Compound; Space group; System; Theory; κL,c [W/mK]
orthorhombic cesium fluorosulfite; No. 62; at T = 300 K; ML-r2SCAN; 0.53
orthorhombic rubidium potassium chloride Rb₃K₂Cl₇; No. 68; at T = 300 K; ML-r2SCAN+rVV10; 0.62
orthorhombic Sr₃CaGeN₄; No. 52; at T = 300 K; ML-r2SCAN; 2.58
monoclinic rubidium lead thorium telluride Rb₂PbTh₂Te₆; No. 12; at T = 300 K; ML-r2SCAN+rVV10; 0.68